Estimates, from a fitted model

ML-estimated band gap [eV]
Na2Cd0.25Cu0.75H4O4 3.01
CsGdCdS3 3.51
Cs3AsO8 4.12
Cs9Ca0.2Mn3.8O3 1.36
BAs0.06N0.94 4.77
hexagonal Cs6Mn0.9Zn0.1Te4 (#186) 2.51
GeSe5B2 2.04
KGd0.05Lu0.95S2 3.97